{"compound": "LaRh2 on an AlAs(001) substrate", "method": "ML-r²SCAN with HSE06 band edges", "remark": "this method failed a lab check", "Φ_Bn [eV]": 0.6}